Ce2Ni3AuSn4 (111) surface (P-4m2) / ML-RPBE / RPBE adsorption energy of CO -1.4 eV
Bi2ZnGa (Fm-3m), (110) surface / an ML model of the study of adsorption in HSE06 (starting from r²SCAN's structures) / energy of adsorption of HCOO from the Heyd–Scuseria–Ernzerhof (HSE06) functional -0.9 eV